Estimates from a network trained on simulations for known or invented materials (not first-principles results)

Formula; Symmetry; Functional; Result
orthorhombic DyO₈S₂Tl; Pnna; ML-r2SCAN; mean phonon frequency 468 cm-1
triclinic C₂Si₇; P-1; ML-r2SCAN; net moment 0.000 μB per atom